Machine-learning estimates for possibly hypothetical materials

We ran ML-DFT-r2SCAN on Cu<sub>3</sub>CsS<sub>2</sub> (R32, #155) and found that its ε<sub>s</sub> is 8.4.
When KCuPdO<sub>2</sub> (Imma, #74) is calculated with ML-r2SCANh (remark: without LO-TO splitting), the highest Γ-point phonon frequency is 655 cm⁻¹.
We ran ML-DFT-r2SCAN on the RuOs<sub>3</sub>Si<sub>4</sub>(110) surface (Im-3m, #229) and found that its WF is 5.00 eV.
We ran ML-r2SCAN+rVV10 on a-Al<sub>24</sub>Ge<sub>9</sub>Se<sub>67</sub> (remark: a learned potential made the glass) and found that its volumetric mass density is 3.97 g/cc.